Surrogate-model predictions

formula, space group, system, method, remark, result
"crystalline InGaZnO4, with Ga and Zn ordered in rows", -, Lu on Zn's site next to P on O's site, ML-estimated HSE06, -, association energy for Lu_Zn(+1) + P_O(-1) → Lu_Zn–P_O(0) 0.37 eV
quartz-type GeO2, -, Hf on Ge's site next to Zr on Ge's site, estimated HSE06, -, Fermi-level-dependent binding energy at the conduction band's bottom 0.01 eV
zinc-blende ZnS, -, nearest-neighbor pair of Cu replacing a Zn atom and Ca replacing a Zn atom, estimated HSE06, shallow levels aren't counted, transition level for +1/0 relative to the VBM 0.11 eV
CuAu-I ordered InGaAs2, -, "Zr on Ga's site next to interstitial F, an ordered alloy", ML-predicted HSE06, -, defect-pair binding energy for Zr_Ga(+1) + F_i(-1) → Zr_Ga–F_i(0) 0.66 eV
rutile TiO2, -, Hf-on-Ti substitution and a single Mn interstitial on neighbouring sites, estimated HSE06, -, complex binding energy for total charge +2 0.04 eV
ZrO2, P42/nmc, "Zn_int carrying total charge +2, tetragonal", ML-r2SCAN, -, migration barrier 1.73 eV
ceria (CeO2), Fm-3m, Cu_i interstitial beside Be substituting for Ce, ML-HSE06, -, binding energy (positive if they attract) (Be_Ce(-2) + Cu_i(+1) → Be_Ce–Cu_i(-1)) 1.7 eV
diamond cubic Si, Fd-3m, nearest-neighbor pair of interstitial Fe and a Cl_i interstitial, ML-predicted HSE06, shallow levels aren't counted, ε(+2/+1) above the valence band maximum 0.14 eV
zinc-blende GaAs, F-43m, complex of the gallium vacancy and a chlorine atom at an interstitial site, ML-estimated HSE06, -, binding energy (positive if they attract) (v_Ga(-1) + Cl_i(+1) → v_Ga–Cl_i(0)) 1.8 eV
HfZrO4, Pc, "Lu_Hf substitution next to Si replacing a Zr atom, an ordered alloy", ML-HSE06, -, binding energy (positive if they attract) (Fermi level at the host's own trapped hole's level) 0.36 eV
tetragonal rutile SnO2, -, F_O-S_O complex, surrogate HSE06, -, fixed-charge binding energy (q = +7) -1.29 eV
wurtzite GaN, P63mc, vacancy left by a missing Ga atom and the In-on-Ga substitution side by side, ML-predicted HSE06, -, fixed-charge binding energy (q = -1) 0.14 eV
bixbyite In2O3, -, single Hf atom replacing In next to the O vacancy, ML-estimated HSE06, shallow levels aren't counted, +3/+1 charge-state transition energy above the VBM 2.38 eV
2H-WS2, P63/mmc, substitutional gallium on the tungsten sublattice paired with a titanium atom occupying a tungsten site, ML-predicted HSE06, shallow levels aren't counted, -2/-3 charge-state transition energy above the VBM 0.96 eV
α-quartz SiO2, -, Al on Si's site next to Zn on Si's site, surrogate HSE06, -, Fermi-level-dependent binding energy at the conduction band's bottom -2.07 eV
cuprite (Cu2O), -, complex of the P_Cu substitutional defect and Zn substituting for Cu at nearest-neighbour separation, estimated HSE06, -, "binding energy, neutral complex from neutral partners 0.35 eV"
monoclinic HfO2, -, complex of beryllium in place of one hafnium atom and a Sr_Hf substitution, estimated HSE06, shallow levels aren't counted, thermodynamic charge transition level (-1/-2) from the valence band 1.36 eV
GaP, -, "W_int with charge +1, zinc-blende", estimated r2SCAN, -, migration barrier 1.13 eV
orthorhombic Si2N2O, -, C_N substitution paired with I replacing a N atom, ML-estimated HSE06, shallow levels aren't counted, thermodynamic +2/+1 level above the valence band 1.19 eV
rock-salt MgO, -, Ge_Mg-Hf_Mg complex, ML-HSE06, shallow levels aren't counted, position of the +1/0 level above the VBM 5.11 eV
cubic BN, -, complex of Nb at a B site and Se in place of one N atom, ML-HSE06, shallow levels aren't counted, energy of the +3/+2 transition above the valence band top 1.79 eV
diamond (C), -, complex of chlorine in place of one carbon atom and an O_C substitution, estimated HSE06, shallow levels aren't counted, transition level for 0/-1 relative to the VBM 3.74 eV
β-Si3N4, P63/m, complex of a Nb atom occupying a Si site and Sn replacing a Si atom, ML-predicted HSE06, -, binding energy for E_F pinned at mid-gap 0.07 eV
zinc-blende ZnTe, -, H_int in charge state +1, estimated HSE06, -, migration barrier 0.54 eV